# Neural-network predictions (not first-principles results)

ML-HSE06 + spin-orbit coupling run on junction between Al₀.₅₆₂₅Ga₀.₄₃₇₅As₀.₄₃₇₅P₀.₅₆₂₅ and GaAsP (93.75% P), pseudomorphic on InAs(001) (remark: this method failed a lab check) finished: electron barrier from Al₀.₅₆₂₅Ga₀.₄₃₇₅As₀.₄₃₇₅P₀.₅₆₂₅ into GaAs₀.₀₆₂₅P₀.₉₃₇₅ = -0.20 eV
ML-r²SCAN run on (1 0 3)-oriented Sr₁₅Ga₂Co₂Ag₃Rh₃ surface (I4mm) finished: WF = 2.51 eV
ML-HSE06 + spin-orbit coupling run on junction between CdMgTe (12.5% Cd) and MgTe, pseudomorphic on InP₀.₁₈₇₅Sb₀.₈₁₂₅(001) (remark: this method failed a lab check) finished: electron barrier from Cd₀.₁₂₅Mg₀.₈₇₅Te into MgTe = 0.17 eV
ML-r²SCAN run on (1 1 1)-oriented Ta₂Nb₃Tc₄Ge₃ surface (F4̄3m) finished: WF = 4.18 eV
ML-r²SCAN+rVV10 run on (011̄2)-oriented NaSbTe₂ surface (P3̄m1) finished: specific surface energy = 0.35 J m-2
ML-r²SCAN run on ordered Cd₀.₅Mg₀.₅F₂ (Cmcm) finished: estimated VBM–CBM gap = 4.73 eV
ML-HSE06 run on ZnMnWO₆ (P3̄1c) finished: estimated VBM–CBM gap = 3.46 eV
ML-r²SCAN run on BaSbAsO₆ (P1) finished: compression modulus = 95 GPa
ML-r²SCAN with HSE06 band edges run on ZrN/SiGe(110) (remark: this method failed a lab check) finished: n-type barrier height = 0.75 eV
ML-r²SCAN run on crystalline Cr gate electrode on amorphous HfSiO₄, with 4.5 interfacial O atoms per nm² (remark: a learned potential made the glass) finished: unrelaxed W_ad = 1.37 J m-2
ML-r²SCAN+rVV10 with HSE06 band edges run on KBaHgSb (P4/nmm), Sn_Sb, in the growth that favours it most (remark: further charges may be stable) finished: energy of defect formation with the Fermi level at the gap centre = 0.52 eV
ML-r²SCAN+U and HSE06 run on MnGeBO₅ (P1̄) finished: static dielectric constant κ = 10.2
an ML model of a dielectric-dependent hybrid + spin-orbit coupling run on junction between NaSbO₃ and CaSnO₃, pseudomorphic on SrTiO₃(001) (remark: this method failed a lab check) finished: electron barrier from NaSbO₃ into CaSnO₃ = 1.90 eV
ML-r²SCAN+rVV10 run on (0 1 0)-oriented LuTi₂N₂ surface (Immm) finished: WF = 3.02 eV
ML-r²SCAN+rVV10 run on α-W(110) with a SrTiN₂(001) overlayer (remark: this method failed a lab check) finished: work of interfacial separation = 1.52 J m-2
ML-r²SCAN+rVV10 run on Na(110) deposited on 4H-structured SiC(112̄0) (remark: this method failed a lab check) finished: work of separation (WoS) = 1.28 J m-2